Rough figures, taken from calculations and perturbed at random

Calculations on the Si_Al–Va_La center in rhombohedral lanthanum aluminum oxide with approximate hybrid DFT (HSE06) (remark: the host may rearrange around Si_Al–v_La(+2); a lower state of Si_Al–v_La(+2) may be missing) yield a pair binding energy (> 0 is attractive) for (Si_Al-Va_La) (q = +2) formed from Si_Al (q = +1) + Va_La (q = +1) of 0.46 eV.
With approximate hybrid DFT (HSE06), we obtain for the C_O–H_i center in alpha-aluminium oxide (R-3c) a pair binding energy (> 0 is attractive) for neutral pair from neutral constituents of 5.19 eV.
With approximate hybrid DFT (HSE06), we obtain for the B_Al–N_i center in wurtzite aluminium nitride a pair binding energy (> 0 is attractive) for p-type limit, E_F = E_v of 1.54 eV.
With approximate hybrid DFT (HSE06), we obtain for the In_Si–Sn_Si center in diamond cubic elemental silicon (Fd-3m) a pair binding energy (> 0 is attractive) for (In_Si-Sn_Si) (q = 0) formed from In_Si (q = 0) + Sn_Si (q = 0) of 0.08 eV.
Calculations on the Lu_Hf–Sc_Hf center in baddeleyite-type hafnium dioxide with approximate hybrid DFT (HSE06) (remark: the host may rearrange around Lu_Hf–Sc_Hf(+1)) yield a (0/+) CTL above the VBM of 0.82 eV.
Calculations on interstitial Zn diffusion in rutile stannic oxide (doubly positive) with approximate DFT (r2SCAN) (remark: The lowest form's or the saddle's largest moves, in the smaller cell and then in HSE06, add up to over 0.8 Å, so HSE06's value is less sure) yield a migration energy barrier along the [0 0 1] direction of 0.04 eV.